Estimates, from a fitted model

ML-estimated Debye temperature Θ_D [K]
AlSiMo [Cmcm] | 589
SbPd1.25Se0.15S0.85 | 218
FeCd2Sr2As2O2 | 223
CsIr2As2 | 203
Ir5Al2Tm | 304
GdMgCu4 | 284
PbGdAg | 212
CrH9C3Br3 | 204
HoAlNi2 | 312
Sr2Cr3P2O2 | 370
SrMn4Sn8 | 240
SPtGe3 | 270
TaPSe | 324
V0.6Nb0.4 | 313
Ca0.4Sr0.6Pd3P | 226
Hg2Ta2O7 | 317